Estimated by a model fitted to DFT

monoclinic HfO2, Re on Hf's site next to interstitial F
functional: ML-HSE06
remark: shallow levels aren't counted
depth of the +2/+1 level below the CBM: 3.61 eV

3C-SiC, substitutional Cl on the C sublattice next to a Cl atom at an interstitial site
functional: ML-HSE06
binding energy of the pair in charge state 0: 1.6 eV